Surrogate-model predictions

monoclinic hafnium oxide, complex of Cu in an interstitial position and a W-on-Hf substitution (Cu$_{i}$–W$_{Hf}$) by estimated HSE06 hybrid DFT -> complex binding energy (energy released on pairing) for W$_{Hf}^{••}$ + Cu$_{i}^{••}$ → (W$_{Hf}$-Cu$_{i}$)$^{••••}$ -0.71 eV